1. a-SiZrOxNy (Si:Zr = 79:21, O:N = 60:40): ML-r2SCAN+rVV10 (remark: a learned potential made the glass) density (d) 3.27 g/cm³